Predictions of a model fitted to DFT for known or invented materials

Formula & Method & Remark & Work of separation [J/m²] \\
\hline
Ru(0001) deposited on TiSi-terminated Mn5Si3-type Ti$_{5}$Si$_{3}$(10$\bar{1}$1) & ML-r2SCAN+rVV10 & this method failed a lab check & 4.56 \\
NiAl(110) on Al2O3(100) (β-gallia structure) & ML-r2SCAN+rVV10 & this method failed a lab check & 0.45 \\
Al3Sc(111) on Li2O(111) (antifluorite structure) & ML-r2SCAN+rVV10 & this method failed a lab check & 0.51 \\
Os(0001) deposited on rutile-type ZnF$_{2}$(110) & ML-r2SCAN+rVV10 & this method failed a lab check & 0.83 \\
In(101) deposited on Al-terminated 211 MAX-type Ti$_{2}$AlC(0001) & ML-r2SCAN+rVV10 & this method failed a lab check & 1.49 \\
Sr(111) deposited on andalusite-type Al$_{2}$SiO$_{5}$(101) & ML-r2SCAN+rVV10 & this method failed a lab check & 1.10 \\
Cd(0001) deposited on C40-type NbSi$_{2}$(0001) & ML-r2SCAN+rVV10 & this method failed a lab check & 1.71 \\
RuAl(110) on V-ended V3Si(001) (A15 structure) & ML-r2SCAN+rVV10 & this method failed a lab check & 4.46 \\